Machine-learning estimates, not calculations

surrogate r2SCAN+rVV10 gives Fm-3m Ag(111) on Pmmn Cu3Al(100) an interface separation energy of 2.41 J/m^2.

surrogate r2SCAN+rVV10 gives a film of AgMg (110) on Ni$_{2}$B (101) (CuAl2 structure) (remark: this method has passed no lab check, and failed one on pairs that react) a work of interfacial separation per unit area of 2.96 J/m^2.

surrogate r2SCAN+rVV10 predicts that the Hf$_{3}$Te$_{2}$ (001)/NaHF$_{2}$ (01$\bar{1}$2) interface (remark: this method failed a lab check: work of separation) has an interface separation energy of 0.18 J/m^2.

surrogate r2SCAN+rVV10 gives the YPt$_{2}$ (111)/Pt$_{3}$Si (110) interface an interface separation energy of 4.19 J/m^2.